ML-r2SCAN+rVV10 predicts that InSe$_{2}$V (Cm, #8) has a mean linear thermal expansion at 300 K of 18.2 ppm/K.
ML-r2SCAN, quasi-harmonic to first order predicts that SrAl2Te4 (I422) has a mean linear thermal expansion at 300 K by r2SCAN of 17.4 10⁻⁶/K.
ML-r2SCAN meta-GGA predicts that CrLaN$_{2}$ (Cmce, #64) has a mean linear thermal expansion at 300 K of 7.0 ppm/K.
ML-r2SCAN meta-GGA gives Ba2NiN2 (I4/mmm) a mean linear thermal expansion at 300 K of 13.6 ppm/K.
ML-r2SCAN meta-GGA predicts that AgAlCd$_{2}$S$_{4}$ (I$\bar{4}$2m, #121) has a mean linear thermal expansion at 300 K of 5.1 ppm/K.
ML-r2SCAN, quasi-harmonic to first order predicts that BaO$_{8}$Si$_{3}$ (P1, #1) has a mean linear thermal expansion at 300 K by r2SCAN of 5.9 10⁻⁶/K.
ML-r2SCAN meta-GGA gives AgGa$_{5}$S$_{4}$Se$_{4}$ (P$\bar{4}$2m, #111) a mean linear thermal expansion at 300 K of 8.3 ppm/K.
ML-r2SCAN meta-GGA predicts that GaMnPd (I4mm, #107) has a mean linear thermal expansion at 300 K of 15.7 ppm/K.